Surrogate-model predictions

formula; method; remark; work of separation W_sep [J m-2]
orthorhombic PtGe(011)/tetragonal Pd4Se(110) interface; ML-predicted r2SCAN+rVV10; -; 3
I-42d MgGeP2(100) on Pmc21 InGaN2(100) [wurtzite (11-20)]; ML-predicted r2SCAN+rVV10; -; 1.6
P41212 Ti5Si4(001) on F-43m AgI(100); ML-predicted r2SCAN+rVV10; this method failed a lab check: work of separation; 1.6
Na(110) coating on TiO2(101) (rutile structure); ML-predicted r2SCAN+rVV10; this method failed a lab check: a work of adhesion's change between two substrates; 1.2
TiSi2(021) [Cmcm]/pyrite-type PdAs2(110) interface; ML-predicted r2SCAN+rVV10; -; 1.9
cubic Ir3Ge7(100)/NaCl-type PaAs(100) interface; ML-predicted r2SCAN+rVV10; -; 2.1
Pb(111) coating on MoO2(100) (tugarinovite type); ML-predicted r2SCAN+rVV10; this method has passed no lab check, and failed one on pairs that react; 0.6
bcc Cr(100)/B32 LiGa(100) interface; ML-predicted r2SCAN+rVV10; -; 3
cubic InSb(100)/trigonal SrMg2Bi2(10-11) interface; ML-predicted r2SCAN+rVV10; -; 0.6
face-centered cubic Pd(111)/tetragonal ZnSnAs2(110) interface; ML-predicted r2SCAN+rVV10; this method failed a lab check: work of separation; 2.5
hexagonal Ru7B3(0001)/cubic PbF2(111) interface; ML-predicted r2SCAN+rVV10; this method failed a lab check: work of separation; 1.2
Pm-3m Cu3Au(100) on R-3m Sb(01-15); ML-predicted r2SCAN+rVV10; -; 1.7
hexagonal TaSi2(10-10)/hexagonal Ta2GaC(0001) interface; ML-predicted r2SCAN+rVV10; -; 4.3
cubic BAs(111)A/ε-GaSe(0001) interface; ML-predicted r2SCAN+rVV10; -; 0.3
B2 YbIn(110)/tetragonal BiOBr(001) interface; ML-predicted r2SCAN+rVV10; this method failed a lab check: work of separation; 0.7
Fddd RuAl2(111) on C2/c Nb2O5(100); ML-predicted r2SCAN+rVV10; -; 2
rhombohedral NiS(02-21)/trigonal Sc2C(0001) interface; ML-predicted r2SCAN+rVV10; -; 4
P-421m BaS3(100) on R-3m RbLuSe2(11-20); ML-predicted r2SCAN+rVV10; -; 0.5
Pnma Pd3B(001) on Cmcm ZrGe2(021); ML-predicted r2SCAN+rVV10; -; 2.5
cubic PtSn2(111)/low-temperature CrI3(0001) interface; ML-predicted r2SCAN+rVV10; this method failed a lab check: work of separation; 0.4
I-4 ZnGa2Se4(100) on Fm-3m Li2O(111); ML-predicted r2SCAN+rVV10; -; 0.2
Mg(0001) coating on Ta2B(101) (CuAl2 type); ML-predicted r2SCAN+rVV10; this method has passed no lab check, and failed one on pairs that react; 2.6
P-3m1 Ti2O(01-11) on Pnma CaSnO3(010); ML-predicted r2SCAN+rVV10; this method failed a lab check: work of separation; 3.8
hexagonal SrAgP(10-10)/yellow TlI(111) interface; ML-predicted r2SCAN+rVV10; -; 0.7
hexagonal Nb5N6(10-10)/cubic NbC(100) interface; ML-predicted r2SCAN+rVV10; -; 2.5
face-centered cubic Au(111)/cubic Ge(100) interface; ML-predicted r2SCAN+rVV10; this method failed a lab check: work of separation; 1.9
A15 W(110)/orthorhombic BaI2(101) interface; ML-predicted r2SCAN+rVV10; this method failed a lab check: work of separation; 1.1
P4/nmm TaMoN(001) on Pm-3m SrHg(100); ML-predicted r2SCAN+rVV10; -; 1.4
cubic SiGe(110)/cubic SnTe(110) interface; ML-predicted r2SCAN+rVV10; -; 1
C2/m Pt3Si(110) on I4/mcm Mo5Ge3(101); ML-predicted r2SCAN+rVV10; -; 3.6
Sn(100) on Nb2C(01−11) (anti-CdI2 structure); ML-predicted r2SCAN+rVV10; this method has passed no lab check, and failed one on pairs that react; 2.3
cubic La(110)/orthorhombic Ge2ON2(110) interface; ML-predicted r2SCAN+rVV10; this method failed a lab check: work of separation; 3.7